Machine-learning estimates, not calculations

ML-predicted HSE06 run on zinc-blende InP, complex of B at an In site and substitutional Fe on the In sublattice (remark: shallow levels aren't counted) finished: distance of the 0/-1 level below the conduction band = 0.61 eV